Values estimated by a neural network for possibly hypothetical materials

We ran ML-r2SCAN meta-GGA on a (201)-oriented Sc4Bi3S2 surface (space group C2/m, No. 12) and found that its work function is 4.10 eV.

We ran ML-r2SCAN with HSE06 band edges on RhBi2 in contact with Si(001) (remark: this method failed a lab check) and found that its Ec − EF at the interface is 0.63 eV.

We ran ML-HSE06 hybrid DFT on a (31-1)-oriented CsBeCl3 surface (space group Cm, No. 8) (from the bulk band edges) and found that its ionization potential is 8.20 eV.

We ran an ML model of the study of a defect (r2SCAN, against HSE06's band edges) on interstitial Zn in Ti6Si2GeN12 (space group P1) (remark: further charges may be stable) and found that its formation energy of the defect with the Fermi level at mid-gap, under growth conditions that favour it is 1.27 eV.

We ran ML-r2SCAN meta-GGA on Dion–Jacobson layered perovskite CsLaNb2O7 and found that its predicted Eg is 2.10 eV.

When the (110) surface of AgMn4Te4Cl (space group P4/n) is calculated with ML-r2SCAN+rVV10, the specific surface energy is 0.37 J m⁻².

We ran ML-r2SCAN meta-GGA on a (0001)-oriented TaB6 surface (space group P-3m1, No. 164) and found that its work function is 5.49 eV.

We ran ML-r2SCAN meta-GGA on Rh solute in Cu at 500 K and found that its GB segregation free energy is -0.13 eV.

When Nb4O5(100) deposited on Y6WO12(01-12) is calculated with ML-r2SCAN+rVV10 (remark: this method failed a lab check), the work of separation (WoS) is 2.36 J m⁻².

When FeIn2Se3S (space group P21/c, No. 14) is calculated with ML-r2SCAN+rVV10, the shear modulus μ is 17.1 GPa.

We ran ML-r2SCAN meta-GGA on a (100)-oriented perovskite gadolinium indate surface and found that its specific surface energy is 1.28 J m⁻².

We ran ML-r2SCAN meta-GGA on a (110)-oriented Sc3AgSi3 surface (space group Imm2, No. 44) and found that its work function is 4.01 eV.

When a (100)-oriented CaAg2HfO4 surface (space group P2/c, No. 13) is calculated with an ML model of the study of adsorption in HSE06 (starting from r2SCAN's structures), the H adsorption energy (HSE06) is 0.25 eV.

We ran ML-r2SCAN+U on a (001)-oriented YBO2Se surface (space group C2/m, No. 12) and found that its ionization potential is 6.41 eV.

We ran ML-r2SCAN meta-GGA on a (001)-oriented Ti14CrSnIr2Pd2 surface (space group I4/mmm, No. 139) and found that its work function is 4.01 eV.

When Co2Si2GeSb2Mo4O22 (space group C2/c, No. 15) is calculated with ML-r2SCAN meta-GGA, the static dielectric constant ε0 is 12.8.